Properties predicted by machine learning for real and hypothetical materials

Ag2Cl5 (P-1, triclinic) by ML-r²SCAN → minimum lattice thermal conductivity 0.351 W/(m K)
SrNbTeO6 (Pmn2_1, orthorhombic) by ML-r²SCAN → minimum lattice thermal conductivity 1.05 W/(m K)
Sc3CsS (Pm-3m, cubic) by ML-r²SCAN (remark: probably metallic, and in good metals electrons carry most of the heat) → minimum lattice thermal conductivity 0.563 W/(m K)
Nb4SnC2P (P-6m2, hexagonal) by ML-r²SCAN (remark: probably metallic, and in good metals electrons carry most of the heat) → minimum lattice thermal conductivity 1.27 W/(m K)
Te5CoFe4O15 (P1, triclinic) by ML-r2SCAN+U → minimum lattice thermal conductivity 0.790 W/(m K)
YRhMo4 (P4/mmm, tetragonal) by ML-r²SCAN (remark: probably metallic, and in good metals electrons carry most of the heat) → minimum lattice thermal conductivity 0.96 W/(m K)
V4SnSb3Se8 (P-6m2, hexagonal) by ML-r2SCAN+rVV10 (remark: probably metallic, and in good metals electrons carry most of the heat) → minimum lattice thermal conductivity 0.553 W/(m K)
V5Te2S6 (C2/m, monoclinic) by ML-r²SCAN (remark: probably metallic, and in good metals electrons carry most of the heat) → minimum lattice thermal conductivity 0.84 W/(m K)
SrCu2Te2 (Pnma, orthorhombic) by ML-r2SCAN+rVV10 → minimum lattice thermal conductivity 0.502 W/(m K)
Zr3TiSi4 (Pm, monoclinic) by ML-r²SCAN (remark: probably metallic, and in good metals electrons carry most of the heat) → minimum lattice thermal conductivity 1.35 W/(m K)
CuInHfSe3 (Cmcm) by ML-r²SCAN → minimum lattice thermal conductivity 0.450 W/(m K)
Ca3Y9Si18Pd3Ru4 (C2/m, monoclinic) by ML-r²SCAN (remark: probably metallic, and in good metals electrons carry most of the heat) → minimum lattice thermal conductivity 1.03 W/(m K)